A fitted model's guesses for known or invented materials (not first-principles results):

a-ZrO2 with a Zr3Cd overlayer; ML-r2SCAN (remark: a learned potential made the glass; this method failed a lab check); effective workfunction Φ_eff: 3.7 eV